1. BiFeSc2O6 [R3]: ML-r²SCAN, quasi-harmonic to first order average linear CTE at room temperature (r2SCAN) 7.7 ppm/K
2. Hf3Lu2Co4 [P4_12_12, No. 92]: ML-r²SCAN, quasi-harmonic to first order average linear CTE at room temperature (r2SCAN) 8.8 ppm/K
3. BaMgSi [P4/nmm, No. 129]: ML-r²SCAN, quasi-harmonic to first order average linear CTE at room temperature (r2SCAN) 15.4 ppm/K
4. NbC8 [P6/mmm, No. 191]: ML-r²SCAN, quasi-harmonic to first order average linear CTE at room temperature (r2SCAN) 5.1 ppm/K
5. Ba2IrNbO6 [Fm-3m]: ML-r2SCAN meta-GGA αV/3 at room temperature 7.2 ppm/K
6. Y3Ni3Al [Cmcm, No. 63]: ML-r²SCAN, quasi-harmonic to first order average linear CTE at room temperature (r2SCAN) 12.1 ppm/K
7. GeTe (germanium telluride) [R3m, No. 160]: ML-r²SCAN+rVV10, quasi-harmonic to first order average linear CTE at room temperature (r2SCAN) 13.8 ppm/K
8. MnFeN [P31m, No. 157]: ML-r2SCAN meta-GGA αV/3 at room temperature 10.2 ppm/K
9. Ag2NiSnO4 [P2/m]: ML-r²SCAN, quasi-harmonic to first order average linear CTE at room temperature (r2SCAN) 6.7 ppm/K
10. Tl4Hf5O12 [Pmna, No. 53]: ML-r²SCAN, quasi-harmonic to first order average linear CTE at room temperature (r2SCAN) 6.9 ppm/K
11. ScPtGa2 [Cmcm, No. 63]: ML-r2SCAN meta-GGA αV/3 at room temperature 11.5 ppm/K
12. ordered Na0.5K0.5Te [I4/mcm, No. 140]: ML-r²SCAN+rVV10, quasi-harmonic to first order average linear CTE at room temperature (r2SCAN) 32.2 ppm/K
13. CaYBiO4 [Pnma]: ML-r²SCAN, quasi-harmonic to first order average linear CTE at room temperature (r2SCAN) 8.0 ppm/K
14. Li2Ba2O3 [I4/mmm, No. 139]: ML-r2SCAN meta-GGA αV/3 at room temperature 18.4 ppm/K
15. Ga3Cu [P-4m2]: ML-r2SCAN meta-GGA αV/3 at room temperature 17.9 ppm/K
16. Sc6Si16Ge7 [Fm-3m, No. 225]: ML-r²SCAN, quasi-harmonic to first order average linear CTE at room temperature (r2SCAN) 10.2 ppm/K
17. NdSc(BO3)2 [R-3, No. 148]: ML-r2SCAN meta-GGA αV/3 at room temperature 4.3 ppm/K
18. RuNiB2 [Pmmn, No. 59]: ML-r²SCAN, quasi-harmonic to first order average linear CTE at room temperature (r2SCAN) 7.1 ppm/K
19. Rb6Sr5Zn15P20 [C2/m, No. 12]: ML-r2SCAN meta-GGA αV/3 at room temperature 15.0 ppm/K
20. Ca6Si2Sn5O20 [C2/m, No. 12]: ML-r2SCAN meta-GGA αV/3 at room temperature 7.1 ppm/K
21. LaVO3 [P21/c]: ML-r²SCAN+U αV/3 at room temperature 8.6 ppm/K
22. Sc3Mn6V6B6Pt2 [R3, No. 146]: ML-r2SCAN meta-GGA αV/3 at room temperature 8.4 ppm/K
23. Zr4Ta4Ge7 [I4/mmm, No. 139]: ML-r²SCAN, quasi-harmonic to first order average linear CTE at room temperature (r2SCAN) 8.3 ppm/K
24. Rb3TlGe4Pd2S12 [Immm, No. 71]: ML-r²SCAN, quasi-harmonic to first order average linear CTE at room temperature (r2SCAN) 24.4 ppm/K
25. Hf3CoGe3 [C2/m, No. 12]: ML-r²SCAN, quasi-harmonic to first order average linear CTE at room temperature (r2SCAN) 8.9 ppm/K
26. Fr2Sr2PaAg6S8 [P-3m1]: ML-r2SCAN meta-GGA αV/3 at room temperature 18.6 ppm/K
27. BaCa3Pt [Pm-3m, No. 221]: ML-r²SCAN, quasi-harmonic to first order average linear CTE at room temperature (r2SCAN) 15.6 ppm/K
28. CsB2Ga12 [P6/m, No. 175]: ML-r²SCAN, quasi-harmonic to first order average linear CTE at room temperature (r2SCAN) 16.7 ppm/K
29. NiCu6Ga [I4/mmm, No. 139]: ML-r2SCAN meta-GGA αV/3 at room temperature 14.8 ppm/K
30. Ba5GeN2 [Pbam, No. 55]: ML-r2SCAN meta-GGA αV/3 at room temperature 15.9 ppm/K
31. Ba7Th(BO3)6 [R-3, No. 148]: ML-r2SCAN meta-GGA αV/3 at room temperature 11.4 ppm/K
32. Cu6Hg5Ge4Te4S12 [Pmm2, No. 25]: ML-r2SCAN meta-GGA αV/3 at room temperature 9.9 ppm/K